Machine-learning estimates, not calculations

Formula & Method & Remark & Work of separation W$_{sep}$ [J/m^2] \\
\hline
B2 PrMg (111)/trigonal CaMg$_2$Bi$_2$ (0001) stack & estimated r2SCAN+rVV10 & this method failed a lab check: work of separation & 1.42 \\
hexagonal Hf (10$\bar{1}$1)/trigonal Ag$_2$F (01$\bar{1}$1) stack & estimated r2SCAN+rVV10 & - & 3.83 \\
R-3m PtCoO2(0001) on Fm-3m Ni(110) & estimated r2SCAN+rVV10 & - & 5.56 \\
tetragonal CuAlSe$_2$ (110)/tetragonal NiF$_2$ (100) stack & estimated r2SCAN+rVV10 & - & 0.55 \\
C49 ZrSi$_2$ (010)/CsCl-type NdCd (100) stack & estimated r2SCAN+rVV10 & - & 3.81 \\
P4/mmm NbIr(100) on I-42d ZnGeP2(101) & estimated r2SCAN+rVV10 & this method failed a lab check: work of separation & 3.33 \\
orthorhombic Co$_2$Si (100)/hexagonal La$_{10}$Si$_8$O$_3$ (10$\bar{1}$0) stack & estimated r2SCAN+rVV10 & - & 3.77 \\
hexagonal Ba$_4$Ta$_2$O$_9$ (0001)/rhombohedral NiBr$_2$ (0001) stack & estimated r2SCAN+rVV10 & - & 0.31 \\
cubic Ca (111)/zinc-blende BeTe (110) stack & estimated r2SCAN+rVV10 & this method failed a lab check: work of separation & 0.87 \\
orthorhombic Ag$_3$AsS$_4$ (010)/orthorhombic PtO$_2$ (010) stack & estimated r2SCAN+rVV10 & - & 0.85 \\
P21/m Ir4Si5(100) on P63/mmc Ta2GaC(0001) & estimated r2SCAN+rVV10 & - & 4.11 \\
cubic SrMg (110)/tetragonal WSi$_2$ (001) stack & estimated r2SCAN+rVV10 & - & 2.42 \\
rhombohedral Ni$_3$C (01$\bar{1}$2)/cubic CoAl (110) stack & estimated r2SCAN+rVV10 & - & 4.28 \\
F-43m GaSb(110) on I-42d AgAlTe2(101) & estimated r2SCAN+rVV10 & - & 0.57 \\
hexagonal Zr$_3$Al$_3$C$_5$ (0001)/cubic Co$_2$MnGa (111) stack & estimated r2SCAN+rVV10 & - & 3.75 \\
CsCl-type PrHg (100)/cubic SiGe (110) stack & estimated r2SCAN+rVV10 & this method failed a lab check: work of separation & 2.74 \\